Co2 S2 Sc7 (#44), (001) slab / an ML model of the study of adsorption in HSE06+D4 (starting from r²SCAN's structures) / adsorption energy of H by HSE06+D4 -1.30 eV
B6 Mg4 Ti3 (#166), (11-20) slab / ML-r2SCAN / adsorption energy of CO by r2SCAN -2.49 eV
ordered Ge0.25Si0.75 (#115), (110) slab / an ML model of the study of adsorption in HSE06 (starting from r²SCAN's structures) / adsorption energy of C by HSE06 2.83 eV
Mg7 Na2 (#164), (0001) slab / an ML model of the study of adsorption in HSE06 (starting from r²SCAN+rVV10's structures) / adsorption energy of CO by HSE06 -0.39 eV
CeNi2GeN (Cmcm), (130) surface / ML-RPBE / adsorption energy of S by RPBE -1.87 eV
Rh15 Si6 Sn4 Ti5 (#12), (11-1) slab / ML-BEEF-vdW, on RPBE's structures / adsorption energy of CO by BEEF-vdW -1.56 eV
NiCuSb (F-43m), (311) surface / ML-r2SCAN / adsorption energy of H by r2SCAN -0.34 eV
Co4Zn2SnSi2 (Cmcm), (010) surface / ML-r2SCAN / adsorption energy of COOH by r2SCAN -0.75 eV
Al1 Fe2 Zr1 (#225), (110) slab / ML-RPBE / adsorption energy of H by RPBE -0.79 eV
La2 Sn1 Sr1 Te2 (#29), (001) slab / ML-RPBE / adsorption energy of CO by RPBE -0.57 eV
Cs1 Pb1 Se4 V1 (#14), (001) slab / an ML model of the study of adsorption in HSE06+D4 (starting from r²SCAN+rVV10's structures) / adsorption energy of CO by HSE06+D4 -0.16 eV
L1₂-ordered Pd3Ag, (111) slab / an ML model of the study of adsorption in HSE06+D4 (starting from r²SCAN's structures) / adsorption energy of H by HSE06+D4 -0.83 eV
RuVO4 (Cmmm), (131) surface / ML-RPBE / adsorption energy of O by RPBE 1.03 eV
B1 C1 Sc1 (#194), (0001) slab / ML-RPBE / adsorption energy of OH by RPBE -2.50 eV
Rh5 W1 (#65), (131) slab / an ML model of the study of adsorption in HSE06 (starting from r²SCAN's structures) / adsorption energy of H2O by HSE06 -0.66 eV
Mg1 O3 Zr1 (#148), (10-11) slab / ML-RPBE / adsorption energy of CO by RPBE -0.33 eV
Li5 Mg1 O8 (#216), (211) slab / ML-r2SCAN / adsorption energy of N by r2SCAN 0.73 eV
Ba4 Sn2 Te9 Zn3 (#15), (100) slab / ML-r2SCAN / adsorption energy of Cl by r2SCAN -0.67 eV
Hf2 S1 Te2 (#11), (10-1) slab / ML-RPBE / adsorption energy of CO by RPBE -0.70 eV
F1 P1 Sr1 Zn1 (#129), (102) slab / ML-RPBE / adsorption energy of N by RPBE 1.57 eV
MoCo (Pmma), (001) surface / ML-BEEF-vdW, on RPBE's structures / adsorption energy of N by BEEF-vdW -1.15 eV
Cu1 O8 Pd2 Tm2 (#8), (111) slab / ML-RPBE / adsorption energy of O by RPBE 2.33 eV
CoZn3 (Pm-3m), (100) surface / an ML model of the study of adsorption in HSE06+D4 (starting from r²SCAN's structures) / adsorption energy of H by HSE06+D4 -0.45 eV
Au5 Fe1 Pd4 (#12), (001) slab / an ML model of the study of adsorption in HSE06 (starting from r²SCAN's structures) / adsorption energy of H by HSE06 -0.17 eV